Surrogate-model predictions

Within surrogate r2SCAN+rVV10, P-3m1 PtS2(0001) on P-3m1 SrZn2P2(0001) is found to have a work of separation (WoS) of 0.45 J/m2.
Within surrogate r2SCAN+rVV10, Ta (110) bonded to rock salt-type SrO (110) (remark: this method failed a lab check: a work of adhesion's change between two substrates) is found to have an interfacial cleavage energy of 2.26 J/m2.
Cmcm ScGe (001) on top of P3₁21 GeO₂ (10-10) was studied in surrogate r2SCAN+rVV10 (remark: this method failed a lab check: work of separation), where its work of separation (WoS) equals 2.79 J/m2.
Pm-3m PrB6(111) on Pm-3m HoHg(111) was studied in surrogate r2SCAN+rVV10, where its work of separation (WoS) equals 2.05 J/m2.
P4₂/mnm MoO₂ (101) on top of R-3m B₆O (01-12) was studied in surrogate r2SCAN+rVV10 (remark: this method failed a lab check: work of separation), where its work of separation (WoS) equals 3.81 J/m2.
Within surrogate r2SCAN+rVV10, R-3c Ni3C(10-14) on P4132 Ta3Al2C(100) is found to have a work of separation (WoS) of 5.1 J/m2.
Within surrogate r2SCAN+rVV10, I4/mmm Pt₂Si (100) on top of R-3m KDyS₂ (10-14) (remark: this method failed a lab check: work of separation) is found to have a work of separation (WoS) of 1.06 J/m2.
I4₁/amd TiO₂ (101) on top of Pm-3m Na₃OCl (110) was studied in surrogate r2SCAN+rVV10, where its work of separation (WoS) equals 0.97 J/m2.
Within surrogate r2SCAN+rVV10, I-4 Ni₃P (110) on top of Im-3m Mo (110) is found to have a work of separation (WoS) of 4.13 J/m2.
Within surrogate r2SCAN+rVV10, P-3m1 Ag₂F (10-10) on top of F-43m InP (110) (remark: this method failed a lab check: work of separation) is found to have a work of separation (WoS) of 1.17 J/m2.
Within surrogate r2SCAN+rVV10, R-3m Ba₂NF (0001) on top of F-43m ZnSe (111)B is found to have a work of separation (WoS) of 0.71 J/m2.
Fm-3m K₂Te (110) on top of Fm-3m RbF (100) was studied in surrogate r2SCAN+rVV10, where its work of separation (WoS) equals 0.24 J/m2.
P-3m1 CaO₂H₂ (0001) on top of P4₂/m La₂Pd₂O₅ (110) was studied in surrogate r2SCAN+rVV10, where its work of separation (WoS) equals 0.97 J/m2.
P2/c Lu₂WO₆ (001) on top of Fm-3m CaF₂ (110) was studied in surrogate r2SCAN+rVV10, where its work of separation (WoS) equals 1.81 J/m2.
Within surrogate r2SCAN+rVV10, Fm-3m Ir₂P (100) on top of I4/mmm TaNi₂ (110) is found to have a work of separation (WoS) of 5.62 J/m2.
Within surrogate r2SCAN+rVV10, P-3m1 NiTe2(0001) on Pnma BaCu2S2(100) (remark: this method failed a lab check: work of separation) is found to have a work of separation (WoS) of 0.88 J/m2.